Surrogate-model predictions

1. Fm-3m Pd(110)/Fm-3m ScSe(100): surrogate r2SCAN+rVV10 work of separation 3.3 J/m²
2. P-6m2 MoP(10-10)/P4<sub>1</sub>32 Nb<sub>3</sub>Al<sub>2</sub>C(100): surrogate r2SCAN+rVV10 work of separation 3.4 J/m²
3. Pnma Ni<sub>2</sub>Si(001)/Cmcm NiB(110): surrogate r2SCAN+rVV10 work of separation 3.6 J/m²
4. Cmcm CaSO4(001) on Fm-3m Cs2SnCl6(111): surrogate r2SCAN+rVV10 work of separation 0.2 J/m²
5. Pm-3m YbIn(100)/Im-3m Mo(100): surrogate r2SCAN+rVV10 work of separation 3.4 J/m²
6. P-3m1 MgBr<sub>2</sub>(0001)/Fm-3m Cs<sub>2</sub>SnCl<sub>6</sub>(111): surrogate r2SCAN+rVV10 work of separation 0.2 J/m²
7. Pm-3m TmAu(100)/P6<sub>3</sub>/mcm Mn<sub>5</sub>Ge<sub>3</sub>(10-10): surrogate r2SCAN+rVV10 work of separation 2.8 J/m²
8. Fm-3m ThP(100)/Cmcm V<sub>2</sub>B<sub>3</sub>(111): surrogate r2SCAN+rVV10 work of separation 2.3 J/m²
9. P6<sub>3</sub>/mmc CrSb(10-10)/I-4 Zr<sub>3</sub>Te(110): surrogate r2SCAN+rVV10 work of separation 3 J/m²
10. Pm-3n Nb<sub>3</sub>Ge(110)/P4/nmm WO<sub>3</sub>(001): surrogate r2SCAN+rVV10 (remark: this method failed a lab check: work of separation) work of separation 2.5 J/m²
11. Pm-3m SrMg(100)/P-3m1 Ti<sub>2</sub>O(10-10): surrogate r2SCAN+rVV10 work of separation 2.4 J/m²
12. P6<sub>3</sub>/mmc Re(0001)/Pm-3m RuAl(110): surrogate r2SCAN+rVV10 work of separation 5.3 J/m²
13. Fm-3m Ag(110)/P-1 Nb<sub>2</sub>Se<sub>9</sub>(001): surrogate r2SCAN+rVV10 (remark: this method failed a lab check: work of separation) work of separation 0.8 J/m²
14. Pm-3m ScAl3(111) on Fm-3m Ag(111): surrogate r2SCAN+rVV10 work of separation 2.3 J/m²
15. Immm Nb<sub>3</sub>B<sub>4</sub>(001)/P6<sub>3</sub>/mmc Re(10-10): surrogate r2SCAN+rVV10 work of separation 4.9 J/m²
16. P4<sub>2</sub>/mnm IrO<sub>2</sub>(100)/I4<sub>1</sub>/amd Mo<sub>2</sub>N(100): surrogate r2SCAN+rVV10 work of separation 3.6 J/m²
17. I4/mcm Ta<sub>2</sub>Ni(101)/P4<sub>2</sub>/mnm RuO<sub>2</sub>(110): surrogate r2SCAN+rVV10 work of separation 4.9 J/m²
18. P6<sub>3</sub>/mmc Dy(0001)/P3<sub>1</sub>21 GeO<sub>2</sub>(10-10): surrogate r2SCAN+rVV10 (remark: this method failed a lab check: work of separation) work of separation 4.3 J/m²
19. Imma Ca3GeO(110) on Fddd BaAu2P4(011): surrogate r2SCAN+rVV10 work of separation 1.8 J/m²
20. CoAl(110)/X1 oxyorthosilicate-structured La<sub>2</sub>SiO<sub>5</sub>(100) interface: surrogate r2SCAN+rVV10 (remark: this method failed a lab check: a work of adhesion's change between two substrates) work of separation 1.1 J/m²
21. Fm-3m NbN(100)/F-43m BeS(100): surrogate r2SCAN+rVV10 (remark: this method failed a lab check: work of separation) work of separation 1.5 J/m²
22. F-43m ScNiBi(100) on P4/nmm BaZrN2(001): surrogate r2SCAN+rVV10 work of separation 1.6 J/m²
23. Pnma SrH<sub>2</sub>(100)/I-43d Bi<sub>4</sub>Ge<sub>3</sub>O<sub>12</sub>(100): surrogate r2SCAN+rVV10 work of separation 1 J/m²
24. Pnnm Pd<sub>2</sub>B(101)/Im-3m Na(110): surrogate r2SCAN+rVV10 work of separation 1.7 J/m²